Machine-learning estimates for known or invented materials (not first-principles results).

With ML-r2SCAN+rVV10, we obtain for CoMnSe3 in No. 29 a formation energy of -0.50 eV per atom. With ML-r2SCAN+rVV10 with HSE06 band edges, we obtain for a Hf5Si3(10-10) contact to BaO(100) (remark: this method failed a lab check) an electron barrier of -0.07 eV.